Surrogate-model predictions

cubic carbon(111)/antifluorite magnesium silicide (111) stack; ML-predicted r2SCAN+rVV10; interface separation energy 3.29 J/m²
orthorhombic copper monotelluride (001)/delafossite PtCoO2(11-20) stack; ML-predicted r2SCAN+rVV10; interface separation energy 0.89 J/m²
C40 niobium digermanide (0001)/tetragonal iron platinum (001) stack; ML-predicted r2SCAN+rVV10; interface separation energy 4.37 J/m²
MoSi2-type TaNi2(001)/orthorhombic MgTe2O5(001) stack; ML-predicted r2SCAN+rVV10 (remark: this method failed a lab check: work of separation); interface separation energy 1.06 J/m²
α-Nd2S3(101)/tin selenide (010) (Cmcm) stack; ML-predicted r2SCAN+rVV10; interface separation energy 0.44 J/m²
rhombohedral RbDyO2(10-14)/cubic beryllium sulfide (110) stack; ML-predicted r2SCAN+rVV10; interface separation energy 0.87 J/m²
orthorhombic hafnium monosilicide (110)/orthorhombic Pd3B(001) stack; ML-predicted r2SCAN+rVV10; interface separation energy 3.48 J/m²
hexagonal niobium nitride (10-10)/orthorhombic Te2SO7(010) stack; ML-predicted r2SCAN+rVV10 (remark: this method failed a lab check: work of separation); interface separation energy 0.48 J/m²
orthorhombic Pd7Se4(010)/cubic ruthenium aluminide (110) stack; ML-predicted r2SCAN+rVV10; interface separation energy 3 J/m²
cubic SrTl(111)/D03 triiron aluminide (100) stack; ML-predicted r2SCAN+rVV10; interface separation energy 1.93 J/m²
cubic rhodium silicide (110)/Heusler Co2FeSi(110) stack; ML-predicted r2SCAN+rVV10; interface separation energy 3.69 J/m²
cubic ZrMo2(100)/monoclinic arsenic telluride (001) stack; ML-predicted r2SCAN+rVV10 (remark: this method failed a lab check: work of separation); interface separation energy 3.59 J/m²